Q: What does ML-r2SCAN+U give for barium vanadium fluoride (BaV2F6) (P-31m)?
A: The heat of formation is -3.4 eV atom⁻¹.

Task: estimate the ML-r2SCAN meta-GGA result for Hg/Zn site exchange in mercury zinc telluride (HgZn3Te4) (P-43m) (charge: 0).
Answer: energy cost of swapping two nearby atoms 0.0 eV